Estimates for ideal, clean interfaces

ε-Cu<sub>15</sub>Si<sub>4</sub>(100) on cubic HoTe(100) was studied in surrogate r2SCAN+rVV10, where its work of separation equals 1.7 J/m².
Within surrogate r2SCAN+rVV10, P63/mmc Ho(10-10) on P63/mmc Re(0001) is found to have a work of separation of 3.9 J/m².